* P4 Sb1 Sr6 (Cmcm, No. 63): ML-r2SCAN+rVV10 Drude plasma energy ħΩ_p 1.03 eV
* Al2 Hf4 S8 Ti1 Zr1 (P1, No. 1): ML-DFT (r2SCAN) Drude plasma energy ħΩ_p 1.89 eV